* Ta₃MoN₂(110) surface in P4mm: ML-r²SCAN E_surf 2.39 J/m2
* a-Mo₃Fe: ML-r²SCAN (remark: a learned potential made the glass) formation energy 0.34 eV per atom
* amorphous As85Ti15 oxide: ML-r²SCAN (remark: a learned potential made the glass) formation energy -1.97 eV per atom
* Fm-3m K2SnCl6(100) on P-31m BaSb2O6(10-12): ML-r2SCAN+rVV10 (remark: this method failed a lab check) work of separation 0.36 J/m2
* melt-quenched amorphous Ca-Si-O (cation ratio Ca:Si = 67:33): ML-r2SCAN with HSE06's shift (remark: a learned potential made the glass; this method failed a lab check) estimated Tauc bandgap Eg 5.65 eV
* Ti₇FeCN₄ in Pnnm: ML-r²SCAN formation energy per atom -1.42 eV per atom
* Ga(010) contact to monolayer Bi₂Se₃: ML-r2SCAN+rVV10 Wad (unrelaxed) 1.00 J/m2
* BaAg₂HfSe₄ in I222: ML-r2SCAN and r2SCAN+rVV10 static dielectric constant κ 12.9
* amorphous Sb90Y10 oxynitride with 9% N: ML-HSE06 (remark: a learned potential made the glass) estimated Eg including tail states 3.05 eV
* Cu₄P in I-42m: ML-r²SCAN estimated band gap Eg 0.00 eV
* SrPbNdCoTi₂O₉ in Ima2: ML-r2SCAN+rVV10 (remark: 4f levels left out) estimated band gap Eg 0.97 eV
* Y₂Sc₆Hf₃S₉ in R-3: ML-r²SCAN (remark: without LO-TO splitting) highest Γ-point phonon frequency 358 cm-1
* AlGaN (50% Al)/MgZnO (37.5% Mg) interface, pseudomorphic on Al₀.₈₇₅Ga₀.₁₂₅N(0001): ML-HSE06+SOC (remark: this method failed a lab check) valence band offset of the first layer with respect to the second layer -0.16 eV
* solid solution of iridium in platinum at a temperature of 850 K: ML-r²SCAN ΔG_seg (bulk → GB) 0.05 eV
* CaMg3NpNi3O10 in C2/c, at 300 K: ML-r2SCAN+U+rVV10 kL (no isotope scattering) 7.2 W/(m·K)
* Cs₂YAcSe₄ in P2/m: ML-r2SCAN+rVV10 electron band mass 0.54 m_e